# A fitted model's guesses for known or invented materials (not calculations)

According to ML-r²SCAN+rVV10, Ca4SeSO2 [P-1] has a formation energy of -2.7 eV/atom.
According to ML-HSE06 + spin-orbit coupling, the InP/In$_{0.5625}$Ga$_{0.4375}$As heterojunction, coherently strained to (001)-oriented In$_{0.5}$Ga$_{0.5}$As (remark: this method failed a lab check) has a hole barrier from the first layer into the second of -0.4 eV.